{"formula": "Ba4RhRu", "sg": "P2/m, no. 10", "xc": "ML-r2SCAN+rVV10", "Pugh's ratio B/G": 2.40}
{"formula": "Ra4Cu2TeMoO12", "sg": "P4/m, no. 83", "xc": "ML-r2SCAN", "Pugh's ratio B/G": 2.18}